Estimates from a network trained on simulations for materials that may not exist (not calculations)

According to ML-r²SCAN, Ra₂AlNbO₆ [Fm3̄m, cubic] (temperature: 300) has an isotopically pure average lattice thermal conductivity at 300 K (r2SCAN, BTE) of 7.3 W m⁻¹ K⁻¹.

At the ML-r2SCAN+rVV10 level, NaGa3SnP4 [P3m1] (temperature: 300) shows an isotopically pure average lattice thermal conductivity at 300 K (r2SCAN, BTE) of 8.9 W m⁻¹ K⁻¹.

According to ML-r²SCAN, RbAl₃P₆O₂₀ [C222₁, orthorhombic] (for T = 300 K) has an isotopically pure lattice thermal conductivity of 1.74 W m⁻¹ K⁻¹.

According to ML-r2SCAN+rVV10, K7Na9Ga12Te26S8 [P-3m1] (at 300 K) has an isotopically pure lattice thermal conductivity of 0.50 W m⁻¹ K⁻¹.

According to ML-r²SCAN, TlAgV₂O₆ [C2/c, monoclinic] (for T = 300 K) has an isotopically pure lattice thermal conductivity of 0.92 W m⁻¹ K⁻¹.

At the ML-r2SCAN+rVV10 level, ZnGa₄Se₁₀N₂ [P1̄, triclinic] (temperature: 300) shows an isotopically pure average lattice thermal conductivity at 300 K (r2SCAN, BTE) of 1.75 W m⁻¹ K⁻¹.

At the ML-r²SCAN level, Ac2Te2O7 [Pnma] shows an isotopically pure average lattice thermal conductivity at 300 K (r2SCAN, BTE) of 1.32 W m⁻¹ K⁻¹.

According to ML-r2SCAN+rVV10, MgGa₄S₇ [P4₂/nmc, tetragonal] has an isotopically pure average lattice thermal conductivity at 300 K (r2SCAN, BTE) of 8.7 W m⁻¹ K⁻¹.

According to ML-r²SCAN, KTaMo₂Se₆ [P6̄2m, hexagonal] has an isotopically pure average lattice thermal conductivity at 300 K (r2SCAN, BTE) of 5.5 W m⁻¹ K⁻¹.

According to ML-r²SCAN, YAl₃(BO₃)₄ (yttrium aluminium borate) [R32, rhombohedral] (for T = 300 K) has an isotopically pure lattice thermal conductivity of 10.1 W m⁻¹ K⁻¹.

According to ML-r²SCAN, La₃BiO₆ [Cmcm, orthorhombic] (for T = 300 K) has an isotopically pure lattice thermal conductivity of 3.6 W m⁻¹ K⁻¹.

At the ML-r²SCAN level, CuMg₁₄AlS₁₆ [Pmmm, orthorhombic] shows an isotopically pure average lattice thermal conductivity at 300 K (r2SCAN, BTE) of 4.0 W m⁻¹ K⁻¹.

According to ML-r2SCAN+U, Mg₄NiO₅ [I4/m, tetragonal] (for T = 300 K) has an isotopically pure lattice thermal conductivity of 33 W m⁻¹ K⁻¹.

According to ML-r2SCAN+rVV10, LaIn₂AlSe₆ [C2/c, monoclinic] (for T = 300 K) has an isotopically pure lattice thermal conductivity of 0.62 W m⁻¹ K⁻¹.

At the ML-r²SCAN level, TlSn3TaO9 [P-6c2] (at 300 K) shows an isotopically pure lattice thermal conductivity of 1.77 W m⁻¹ K⁻¹.

At the ML-r²SCAN level, CsPbBi [Pnma, orthorhombic] (for T = 300 K) shows an isotopically pure lattice thermal conductivity of 0.240 W m⁻¹ K⁻¹.

According to ML-r²SCAN, SmSbO4 [Pbcn] has an isotopically pure average lattice thermal conductivity at 300 K (r2SCAN, BTE) of 5.0 W m⁻¹ K⁻¹.

According to ML-r2SCAN+rVV10, LiBe₂AlS₄ [Pna2₁, orthorhombic] (for T = 300 K) has an isotopically pure lattice thermal conductivity of 25.3 W m⁻¹ K⁻¹.

At the ML-r²SCAN level, Be₄Sn₅As₄ [F4̄3m, cubic] shows an isotopically pure average lattice thermal conductivity at 300 K (r2SCAN, BTE) of 20.1 W m⁻¹ K⁻¹.

According to ML-r²SCAN, B₂BiP [I4̄2d, tetragonal] has an isotopically pure average lattice thermal conductivity at 300 K (r2SCAN, BTE) of 92 W m⁻¹ K⁻¹.

At the ML-r²SCAN level, TbRh₃(NdO₃)₄ [R32, rhombohedral] (for T = 300 K) shows an isotopically pure lattice thermal conductivity of 2.20 W m⁻¹ K⁻¹.

According to ML-r2SCAN+rVV10, ZnCd3S4 [P-43m] has an isotopically pure average lattice thermal conductivity at 300 K (r2SCAN, BTE) of 10.2 W m⁻¹ K⁻¹.

At the ML-r2SCAN+rVV10 level, Ag2MgSiSe4 [I-4] shows an isotopically pure average lattice thermal conductivity at 300 K (r2SCAN, BTE) of 0.45 W m⁻¹ K⁻¹.

At the ML-r²SCAN level, Li2NpN2 [P-3m1] (at 300 K) shows an isotopically pure lattice thermal conductivity of 10.9 W m⁻¹ K⁻¹.